Estimates for ideal, clean interfaces

According to ML-estimated r2SCAN+rVV10, Ir(111) on top of HfGeO4(112) (remark: this method failed a lab check: a work of adhesion's change between two substrates) has an ideal work of separation (W_sep) of 1.8 J/m2.
According to ML-estimated r2SCAN+rVV10, hexagonal AuSn(10-11) grown on tetragonal Co2B(110) has a separation work of 3.8 J/m2.